Rough figures, taken from calculations and perturbed at random.

Property: rigid work of separation; system: a crystalline Pt$_3$Ta gate electrode on a-HfO$_2$ (remark: a learned potential made the glass); approximate DFT (r2SCAN) value: 2.80 J/m2.
Density functional theory with approximate HSE06 + spin-orbit coupling puts the valence band offset E$_v$(MgS$_{0.4375}$Te$_{0.5625}$) − E$_v$(AlSb) for the MgS$_{1-x}$Te$_x$ (x = 0.5625)/AlSb heterojunction, coherently strained to (110)-oriented AlSb at -1.25 eV.
For the ΔE for solute transfer (bulk GaAs → bulk Al$_{0.25}$Ga$_{0.75}$As) for oxygen occupying the arsenic site at the boundary between the Al$_{0.25}$Ga$_{0.75}$As layer and the underlying GaAs(001) (1.56 × 10¹⁴ atoms per square centimeter), the approximate hybrid DFT (HSE06) value is about -0.50 eV.
This section concerns the Sb dopant occupying Si site 4 in plane 2 of an amorphous Ti$_{0.50}$Si$_{0.50}$ contact to Si (1 Ti and 4 Si nearest neighbors, sample 15), whose segregation energy with respect to a bulk site in approximate r²SCAN (VASP, relaxed) is about -0.6 eV.
As for a sulfur dopant on an oxygen site neighboring a silver dopant on a zinc site (S$_\text{O}$–Ag$_\text{Zn}$) in zinc monoxide (ZnO) (remark: Ag_Zn–S_O(+5) can rearrange into a lower defect; Ag_Zn–S_O(+5) has rearranged away from the named sites; the host may rearrange around Ag_Zn–S_O(+5); Ag_Zn–S_O(+5) may not be converged), the (5+/3+) defect level above the top of the valence band with approximate PBE0 comes out at 0.78 eV.
We consider In_Si in the film at the a-Ti$_{0.50}$Si$_{0.50}$/Si interface (wide sample 6, site 10, coordination: 5 Ti, 3 Si), for which the approximate r²SCAN (Ansatz, unrelaxed, spin orbit: False) segregation energy with respect to a bulk site is -0.57 eV.
Q: What is the approximate hybrid DFT (HSE06) metastable (2+/+) defect level above the top of the valence band for a nitrogen dopant on an oxygen site neighboring an indium dopant on a gallium site (N$_\text{O}$–In$_\text{Ga}$) in beta-gallium sesquioxide? A: about 0.47 eV.
Entry for C on Ge's site next to a vacancy of Ge in diamond-cubic Ge (Fd-3m): approximate DFT (r2SCAN) E$_{bind}$ ((C$_\text{Ge}$–V$_\text{Ge}$) (q = -1) from C$_\text{Ge}$ (q = 0) + V$_\text{Ge}$ (q = -1), positive if bound) = 0.63 eV.
In this work, the E$_{bind}$ ((N$_\text{O}$–V$_\text{O}$) (q = +4) from N$_\text{O}$ (q = +2) + V$_\text{O}$ (q = +2), positive if bound) for N on O's site next to a vacancy of O in monoclinic HfO2 (P21/c) at the approximate PBE0 level is about -0.07 eV.
